Estimated by a model fitted to DFT

estimated HSE06 run on α-quartz SiO2, extra N atom between lattice sites paired with an empty Si lattice site at nearest-neighbour distance finished: neutral complex dissociation energy = 4.11 eV
surrogate HSE06 run on monoclinic HfO2, lithium on the hafnium site next to an O_i interstitial finished: neutral binding energy = 1.75 eV
ML-HSE06 run on 3C-SiC, complex of a single Cr interstitial and substitutional F on the C site at nearest-neighbour separation finished: charge-neutral pair binding energy = 1.68 eV
estimated HSE06 run on bixbyite In2O3 [Ia-3], S on O's site next to interstitial O finished: charge-conserving binding energy for S_O(+4) + O_i(+1) → S_O–O_i(+5) = 2.06 eV
estimated HSE06 run on silicon, extra, interstitial sodium atom beside substitutional sulfur on the silicon sublattice finished: neutral-state association energy = 0.78 eV
estimated HSE06 run on alpha-Al2O3 [R-3c], aluminum at an oxygen site paired with a fluorine interstitial finished: binding energy (positive if they attract) (Al_O(-1) + F_i(-1) → Al_O–F_i(-2)) = 0.53 eV
ML-HSE06 run on cubic BN, La_B-Zn_B pair finished: binding energy for E_F pinned at mid-gap = -0.06 eV
surrogate HSE06 run on cubic BAs [F-43m], Ge on B's site next to Ta on B's site finished: energy gain upon Ge_B(+1) + Ta_B(+2) → Ge_B–Ta_B(+3) = -0.81 eV